According to ML-r2SCAN, a neutral Ge vacancy (V$_{Ge}$) in Ca$_{2}$Ge$_{3}$O$_{8}$ [C2/m, #12] (Ge-rich) has a formation energy E$_{f}$ of 9.5 eV.
At the ML-r2SCAN level, a neutral Mo vacancy in La6MoO12 [R-3] (Mo-rich) shows a formation energy E$_{f}$ of 14.5 eV.
According to ML-r2SCAN, a neutral Cu vacancy (V$_{Cu}$) in Cu$_{2}$GeO$_{4}$ [I4$_{1}$/amd, #141] (Cu-rich) has a formation energy E$_{f}$ of 3.2 eV.
According to ML-r2SCAN, a neutral O vacancy (V$_{O}$) in BiNiO$_{3}$ [P6$_{3}$/mmc, #194] (O-rich) has a formation energy E$_{f}$ of 1.2 eV.
At the ML-r2SCAN level, a neutral Sc vacancy (V$_{Sc}$) in O$_{6}$Sc$_{2}$Te [P321, #150] (Sc-rich) shows a formation energy E$_{f}$ of 14.8 eV.
According to ML-r2SCAN+rVV10, a neutral Se vacancy in RbLaSiSe4 [P21] (Se-rich) has a formation energy E$_{f}$ of 2.5 eV.
According to ML-r2SCAN, a neutral N vacancy (V$_{N}$) in N$_{2}$TiY [P4/mmm, #123] (N-rich) has a formation energy E$_{f}$ of 3.2 eV.
According to ML-r2SCAN, a neutral Ag vacancy (V$_{Ag}$) in argyrodite-type Ag$_{8}$S$_{6}$Si [Pna2$_{1}$, #33] (Ag-rich) has a formation energy E$_{f}$ of 0.6 eV.